Calculated results with some random noise added

According to approximate HSE06, a Na(Cu)-H(i) pair in cuprite Cu2O has a binding energy (positive if they attract) (Na_Cu(0) + H_i(+1) → Na_Cu–H_i(+1)) of 1.04 eV.
At the approximate HSE06 level, B on Ga's site next to Mn on Ga's site in wurtzite GaN in P63mc shows a binding energy (positive if they attract) (B_Ga(0) + Mn_Ga(0) → B_Ga–Mn_Ga(0)) of 0.33 eV.
According to approximate HSE06, a C(O)-Zr(Hf) pair in monoclinic HfO2 in No. 14 has a binding energy (positive if they attract) (C_O(+3) + Zr_Hf(0) → C_O–Zr_Hf(+3)) of 0.19 eV.
According to approximate HSE06, a N(Ge)-P(Ge) pair in alpha-Ge has a binding energy (positive if they attract) (Fermi level at mid-gap) of 0.6 eV.
According to approximate HSE06, Cu on Ga's site next to Se on As's site in zinc-blende GaAs in F-43m has a binding energy (positive if they attract) (between neutral defects) of 1.61 eV.
At the approximate HSE06 level, a Ca(Zr)-Ga(Zr) pair in monoclinic ZrO2 (remark: the host may rearrange around Ca_Zr–Ga_Zr(0); the host may rearrange around Ca_Zr(0)) shows a binding energy (positive if they attract) (Ca_Zr(0) + Ga_Zr(0) → Ca_Zr–Ga_Zr(0)) of 1.23 eV.
According to approximate HSE06, a Ge(Si)-Cl(i) pair in diamond cubic Si in No. 227 has a binding energy (positive if they attract) (Fermi level at the conduction band's bottom) of 0 eV.
According to approximate HSE06, a C(Al)-V(Al) pair in alpha-Al2O3 in No. 167 (remark: v_Al can rearrange into a lower defect) has a binding energy (positive if they attract) (between neutral defects) of 5.13 eV.
At the approximate HSE06 level, a Si(Zn)-V(Zn) pair in wurtzite ZnO shows a binding energy (positive if they attract) (Si_Zn(+2) + v_Zn(-1) → Si_Zn–v_Zn(+1)) of 1.52 eV.
At the approximate HSE06 level, a N(O)-Sn(Ga) pair in InGaZnO4 in No. 10 (long-range-ordered alloy) shows a binding energy (positive if they attract) (Fermi level at the conduction band's bottom) of 0.72 eV.
At the approximate HSE06 level, a N(O)-Sr(La) pair in hexagonal La2O3 shows a binding energy (positive if they attract) (N_O(0) + Sr_La(-1) → N_O–Sr_La(-1)) of 0.23 eV.
At the approximate HSE06 level, a C(N)-C(N) pair in β-Si3N4 shows a binding energy (positive if they attract) (C_N(-1) + C_N(-1) → C_N–C_N(-2)) of -0.33 eV.
At the approximate HSE06 level, Al on Si's site next to a vacancy of Si in 3C-SiC in F-43m (remark: Al_Si–v_Si can rearrange into a lower defect; v_Si can rearrange into a lower defect) shows a binding energy (positive if they attract) (Fermi level at the conduction band's bottom) of -0.6 eV.
According to approximate HSE06, a Ge(Y)-V(O) pair in C-type Y2O3 has a binding energy (positive if they attract) (Fermi level at mid-gap) of 0.46 eV.
At the approximate HSE06 level, a P(Si)-Y(Hf) pair in hafnon (HfSiO4) shows a binding energy (positive if they attract) (P_Si(-1) + Y_Hf(-1) → P_Si–Y_Hf(-2)) of 0.18 eV.
At the approximate HSE06 level, Li on Ga's site next to N on O's site in β-Ga2O3 in C2/m shows a binding energy (positive if they attract) (Li_Ga(-2) + N_O(-1) → Li_Ga–N_O(-3)) of -1.72 eV.